Estimated by a model fitted to DFT

Cu3TaSe4(100)/Ba2ZrS4(001)
functional: estimated r2SCAN+rVV10
W_sep: 0.74 J/m2

P63/mcm Hf5Al3N(10-10) on Pm-3m PrHg(100)
functional: estimated r2SCAN+rVV10
W_sep: 2.5 J/m2

CsBr(100)/MgGeAs2(001)
functional: estimated r2SCAN+rVV10
W_sep: 0.8 J/m2

P42/mnm RuO2(110) on Pm-3m NdCd(110)
functional: estimated r2SCAN+rVV10
W_sep: 3.97 J/m2

Fm-3m Fe3Si(100) on Fm-3m Co2MnGa(110)
functional: estimated r2SCAN+rVV10
W_sep: 4.53 J/m2

TiAl(001)/CoB(210)
functional: estimated r2SCAN+rVV10
W_sep: 5.16 J/m2

Cmcm ZrTe5(010) on P63/mcm Sc5Ge3(0001)
functional: estimated r2SCAN+rVV10
W_sep: 1.72 J/m2

Ti8Se3(20-1)/OsSb2(010)
functional: estimated r2SCAN+rVV10
remark: this method failed a lab check: work of separation
W_sep: 3.49 J/m2